Compound  Symmetry  System  Method  WF [eV]
Fe3 Si2 Sn1  P6/mmm  (11-21)-oriented surface  ML-r²SCAN  4.49
K4IrH6  Im-3m  (100) surface  ML-r²SCAN  1.91
YGa2Si  P4/mmm  (110) surface  ML-r²SCAN  3.85
Ag2 B1 Mn1  Pnma  (121)-oriented surface  ML-r²SCAN  4.35
Hf3 Nb5 Ni1  P6_3/mcm  (10-10)-oriented surface  ML-r²SCAN  3.90
TiAg2Au  P2/m  (11-3) surface  ML-r²SCAN  4.41
Cr2 Ga1 Nb3 Ta6  R3  (01-12)-oriented surface  ML-r²SCAN  4.00
Au1 La1 Sb2  P4/nmm  (102)-oriented surface  ML-r²SCAN+rVV10  3.99